Predictions of a model fitted to DFT for materials that may not exist (not calculations):

TlScS4 [P4/nbm], (111) surface by ML-r2SCAN+rVV10 -> E_surf 0.5 J/m2
Bi4P3Te [Pm], (10-1) surface by ML-r2SCAN+rVV10 -> E_surf 0.4 J/m2
ZrTiGe(001) surface [P4/nmm, #129] by ML-r²SCAN -> E_surf 1.8 J/m2
BaZnI₄(110) surface [I4₁/a, #88] by ML-r²SCAN -> E_surf 0.1 J/m2